Rough figures, taken from calculations and perturbed at random

m-HfO2, barium-tin pair (Ba_Hf–Sn_Hf) | approximate DFT-HSE06 (remark: the host may rearrange around Ba_Hf–Sn_Hf(+1); a lower state of Ba_Hf–Sn_Hf(+1) may be missing; the host may rearrange around Ba_Hf–Sn_Hf(0)) | ε(+1/0) − E_v 1.2 eV
diamond cubic Si, germanium-selenium pair (Ge_Si–Se_Si) | approximate DFT-HSE06 | binding energy of the complex (Ge_Si[0] + Se_Si[0] → (Ge_Si-Se_Si)[0], isolated defects minus complex) 0 eV